crystal; method; remark; n-type Schottky barrier [eV]
AuSn(10-11) deposited on hexagonal MoS2(0001); ML-r²SCAN+rVV10 with HSE06 band edges; this method failed a lab check; 0.49
Ag(111) deposited on InVO4(011); ML-r²SCAN+rVV10 with HSE06 band edges; this method failed a lab check; 1.34
Fm-3m Ag(111) on Immm Sr2PdO3(001); ML-r²SCAN+rVV10 with HSE06 band edges; this method failed a lab check; 0.69
Pm-3m ErMg(100) on I-42d CdSnAs2(100), fit 2; ML-r²SCAN+rVV10 with HSE06 band edges; "this method failed a lab check; 4f levels left out"; -0.36
Pm-3m ZrRu(111) on P63mc CdS(10-10); ML-r²SCAN+rVV10 with HSE06 band edges; this method failed a lab check; 0.12
P4/mmm FePt(001) on P63mc AlN(10-10); ML-r²SCAN+rVV10 with HSE06 band edges; this method failed a lab check; 2.92
TaC(100) deposited on SrTiO3(100); ML-r²SCAN+rVV10 with HSE06 band edges; this method failed a lab check; 0.20
Sn(110) deposited on cubic CdSe(110); ML-r²SCAN+rVV10 with HSE06 band edges; this method failed a lab check; 0.05
PtSb(10-10) deposited on RbCaF3(110); ML-r²SCAN+rVV10 with HSE06 band edges; this method failed a lab check; 3.59
ErSb(100) deposited on CaO(100); ML-r²SCAN+rVV10 with HSE06 band edges; "this method failed a lab check; 4f levels left out"; 2.19
Hf5Te4(100) deposited on SnO(001); ML-r²SCAN+rVV10 with HSE06 band edges; this method failed a lab check; -0.26
TaB(010) deposited on OsSb2(010); ML-r²SCAN+rVV10 with HSE06 band edges; this method failed a lab check; 0.09
Cmcm ZrSi2(010) on Fm-3m Mg2Ge(111); ML-r²SCAN+rVV10 with HSE06 band edges; this method failed a lab check; 0.08
Pm-3n V3Sb(110) on P63/mmc LiNbO2(0001); ML-r²SCAN+rVV10 with HSE06 band edges; this method failed a lab check; 1.26
P63/mmc Hf(10-11) on R-3m KSmS2(0001), fit 2; ML-r²SCAN+rVV10 with HSE06 band edges; "this method failed a lab check; 4f levels left out"; 2.82
Hf(0001) deposited on LiF(100); ML-r²SCAN+rVV10 with HSE06 band edges; this method failed a lab check; 4.54
Zr3Al3C5(0001) deposited on SrMg2Sb2(0001); ML-r²SCAN+rVV10 with HSE06 band edges; this method failed a lab check; 0.33
CoSi2(110) deposited on CaGeN2(110); ML-r²SCAN+rVV10 with HSE06 band edges; this method failed a lab check; 2.07
P4/mmm MnIr(110) on P42/mnm ZnF2(100); ML-r²SCAN+rVV10 with HSE06 band edges; this method failed a lab check; 1.97
Pm-3m ZrIr3(110) on P63/mmc InSe(0001); ML-r²SCAN+rVV10 with HSE06 band edges; this method failed a lab check; 0.46
tetragonal MoO2(100) deposited on Ge2Sb2Te5(0001); ML-r²SCAN+rVV10 with HSE06 band edges; this method failed a lab check; 0.58
HfRu(111) deposited on CaO2H2(0001); ML-r²SCAN+rVV10 with HSE06 band edges; this method failed a lab check; 1.42
Ni3Se2(10-11) deposited on CsAuCl3(001); ML-r²SCAN+rVV10 with HSE06 band edges; this method failed a lab check; 0.17
Zr(0001) deposited on SrTiN2(001); ML-r²SCAN+rVV10 with HSE06 band edges; this method failed a lab check; -0.02